Estimates for ideal, clean interfaces

Pnma NiSi(011) on Pnma Pt2Ge3(100) by ML-r2SCAN+rVV10 → work of separation 2.7 J/m²
Fm-3m Co(110) covered by I4/mcm Fe2B(001) by ML-r2SCAN+rVV10 → work of separation 4.76 J/m²
P63/mmc TaS2(0001) covered by Fm-3m Ni(111) by ML-r2SCAN+rVV10 → work of separation 2.05 J/m²
Fm-3m Ba2MgWO6(100) covered by I-42d AgGaS2(101) by ML-r2SCAN+rVV10 → work of separation 1.1 J/m²